Q: What does ML-HSE06 give for CoIn2Se4 (space group I-42m)?
A: The predicted band gap is 1.87 eV.

Task: estimate the ML-HSE06 result for BaCa2Pb4S7 (space group C2/m).
Answer: predicted band gap 2.31 eV

Task: estimate the ML-HSE06 result for LiCa7La16Eu8O48 (space group P-1).
Answer: predicted band gap 0.17 eV

Q: What does ML-HSE06 give for La2GaSe (space group R3m)?
A: The predicted band gap is 0.00 eV.

Task: estimate the ML-HSE06 result for LiMgGaF6 (space group P-31c).
Answer: predicted band gap 9.13 eV

Task: estimate the ML-HSE06 with spin-orbit coupling result for Li2SbPN4 (space group P-1).
Answer: predicted band gap 3.39 eV

Task: estimate the ML-HSE06 result for Ba2LaAlO5 (space group I4/mcm).
Answer: predicted band gap 4.76 eV

Task: estimate the ML-HSE06 result for Cu2CoGeSe4 (space group P3).
Answer: predicted band gap 1.27 eV

Task: estimate the ML-HSE06 result for K3GdI3Br3 (space group R3).
Answer: predicted band gap 4.51 eV

Task: estimate the ML-HSE06 result for AgZn(BPd4)2 (space group P-3m1).
Answer: predicted band gap 0.00 eV

Q: What does ML-HSE06 give for Na6PbF8 (space group Pmn21)?
A: The predicted band gap is 6.01 eV.

Q: What does ML-HSE06 give for SrLa2GeAt4 (space group P-3m1)?
A: The predicted band gap is 0.97 eV.

Q: What does ML-HSE06 give for Ce2Mg4NF13 (space group Fm-3m)?
A: The predicted band gap is 2.65 eV.

Q: What does ML-HSE06 with spin-orbit coupling give for PbB2O4 (space group Ama2)?
A: The predicted band gap is 4.98 eV.

Q: What does ML-HSE06 give for Cs4PtAu2 (space group R3m)?
A: The predicted band gap is 1.09 eV.

Task: estimate the ML-HSE06 result for Ti2SO5 (space group Pbam).
Answer: predicted band gap 1.62 eV